Machine-learning estimates, not calculations

1. P6222 NbSi2(0001) on C2/m HgCdO2(100): ML-predicted r2SCAN+rVV10 (remark: this method failed a lab check: work of separation) work of separation W_sep 2.06 J m⁻²
2. interface between Ca(001) and LaInO₃(010): ML-predicted r2SCAN+rVV10 (remark: this method failed a lab check: a work of adhesion's change between two substrates) work of separation W_sep 3.39 J m⁻²
3. R-3m NaHF2(11-20) on P-3m1 BaMg2As2(0001): ML-predicted r2SCAN+rVV10 work of separation W_sep 0.67 J m⁻²
4. film of P4/nmm Ta₂Se(001) on Fm3̄m LaBi(100): ML-predicted r2SCAN+rVV10 work of separation W_sep 0.6 J m⁻²